| compound | space group | system | theory | remark | result |
|---|---|---|---|---|---|
| Si(110)–HfIr3 interface | - | - | ML-r2SCAN | - | interface energy -0.23 J/m² |
| amorphous Nb1O1.52N0.65 on monolayer WS2 | - | - | ML-r2SCAN with hybrid band edges | a learned potential made the glass; this method failed a lab check | electron barrier -0.31 eV |
| BaAgScS3 | Cmcm | Ag migration by the vacancy mechanism, charge: 1, path: the easiest | ML-r2SCAN on a learned potential's paths | - | migration barrier 1.35 eV |
| melt-quenched amorphous Zr–Ta–Si–Nb–O (13 at.% Zr, 12.7 at.% Ta, 3.4 at.% Si, 1.9 at.% Nb and 69.1 at.% O) | - | - | ML-r2SCAN | a learned potential made the glass | static dielectric constant 18.1 |
| (11-20)-oriented YbIn2 surface | P6_3/mmc | - | ML-r2SCAN+rVV10 | - | work function 4.09 eV |
| Sc3Sb11 | Immm | - | ML-r2SCAN | - | plasma frequency 3.84 eV |
| Si13H10Ag3As2IO5 | P-1 | - | ML-r2SCAN+rVV10 | - | formation energy -0.57 eV per atom |
| TiMn2Cu9SnTe12 | R-3m | - | ML-r2SCAN+rVV10 | - | predicted band gap 0.00 eV |